Estimates for ideal, clean interfaces

[surrogate r2SCAN+rVV10] film of tetragonal RbAgO(110) on cubic BaF2(111): ideal work of separation = 0.38 J/m2
[surrogate r2SCAN+rVV10] film of hexagonal AlB2(0001) on rhombohedral B6P(10-11) (remark: this method failed a lab check: work of separation): ideal work of separation = 3.28 J/m2